Estimated by a model fitted to DFT

formula  theory  remark  ideal work of separation [J/m²]
AlN(0001)A [P6_3mc] covered by CaSnO3(01-12) [R-3]  ML-r²SCAN+rVV10  -  2.4
Pt2Ge3(100) [Pnma] covered by LaMg2(111) [Fd-3m]  ML-r²SCAN+rVV10  -  3.03
Nb3Al2C(100) [P4_132] covered by TiSi2(010) [Cmcm]  ML-r²SCAN+rVV10  -  3.74
P-1 HfZrO4(101) [baddeleyite (-101)] on Ibam Ba2ZnAs2(010)  ML-r²SCAN+rVV10  -  0.78
TaP(001) [I4_1md] covered by MgAu(110) [Pm-3m]  ML-r²SCAN+rVV10  -  3.15
R-3m Bi(0001) on R-3 In6WO12(0001)  ML-r²SCAN+rVV10  this method failed a lab check: work of separation  0.47
BaTiO3(100) [P4mm] covered by BaMoO3(110) [Pm-3m]  ML-r²SCAN+rVV10  this method failed a lab check: work of separation  1.61
BaI2(101) [Pnma] covered by Pd7Se4(010) [P2_12_12]  ML-r²SCAN+rVV10  this method failed a lab check: work of separation  0.83